The following values are all machine-learning estimates of the named functional's results, rather than calculations or measurements. Some random noise has been added.

With surrogate r2SCAN, the interfacial segregation energy for interstitial C at the interface of amorphous Ga0.7La0.3O1.5 on Si(001) (remark: an idealized interface; a learned potential made the glass) is about -0.3 eV.
Checked the surrogate r2SCAN bulk-to-interface transfer energy (dopant energy at the best interface site minus that in the semiconductor) for Sb at a site normally held by Si where TiC meets Si(111) (remark: an idealized interface) and got -0.9 eV.
Using surrogate r2SCAN, we find that the best-site segregation energy for one Li atom in an interstitial position at the interface of Si(001) with an overlayer of amorphous Al2Hf2O7 (remark: an idealized interface; a learned potential made the glass) is -2.2 eV.
Within surrogate r2SCAN, the segregation energy (energy change on moving the dopant from inside the semiconductor to its most stable interface site) for Sn substituting for Si where EuSi2 (ThSi2 type) meets SiGe(001) (remark: an idealized interface) comes to -0.5 eV.
Checked the surrogate r2SCAN segregation energy (final minus initial energy as the dopant leaves the semiconductor interior for the best interface site) for the S-on-Si substitution at the plane of contact between TiCu and Si(001) (remark: an idealized interface) and got -2.72 eV.
The value we adopt for the surrogate r2SCAN segregation energy (dopant energy at the best interface site minus that inside the semiconductor) of a single Se atom replacing Si at the interface of Si(110) with an overlayer of CuAl (remark: an idealized interface) is about -2.2 eV.
Q: What is the surrogate r2SCAN best-site segregation energy (interface minus semiconductor interior) for ScSb on Si(001) with a single B atom replacing Si at the interface (remark: an idealized interface)? A: -1.2 eV.
In this work, the interfacial segregation energy for one Pd atom in an interstitial position at the junction of CuGa2 and SiGe(001) (remark: an idealized interface) at the surrogate r2SCAN level is -2.1 eV.
In surrogate r2SCAN, the best-site segregation energy associated with TiAl2 (relaxed from COD 1528043) on Si(111) with a substitutional B atom at the interface (remark: an idealized interface) is -0.5 eV.
Note that the surrogate r2SCAN solute segregation energy (energy with the dopant at its preferred interface site less that with it in the semiconductor) for an extra vanadium atom between lattice sites at the plane of contact between amorphous Nb2O5 and Si(001) (remark: an idealized interface; a learned potential made the glass) is -0.3 eV.
The surrogate r2SCAN result for the interface segregation energy of the Pd3Sn/SiGe(001) heterointerface hosting one B atom in an interstitial position (remark: an idealized interface) is -2.3 eV.
Q: What is the surrogate r2SCAN best-site segregation energy for a single Nb interstitial at the buried interface of WGe2-covered Si(111) (remark: an idealized interface)? A: about -1.8 eV.
Question: For Zn at a site normally held by Si located at the Si(001)/NiGa (CsCl type) boundary (remark: an idealized interface), what is the energy of segregation (dopant at the optimal interface site minus dopant in the semiconductor) in surrogate r2SCAN? Answer: -2.07 eV.
Estimated segregation energy per dopant atom for an interface between MoAl5 and Si(111) containing B at a site normally held by Si (remark: an idealized interface) (surrogate r2SCAN): -0.5 eV.
